Estimated by a model fitted to DFT

rutile germanium(IV) oxide, In(Ge)–V(Ge); surrogate hybrid DFT (HSE06); association energy (In(Ge)[-] + V(Ge)[0] -> (In(Ge)–V(Ge))[-], > 0 is attractive) 0.52 eV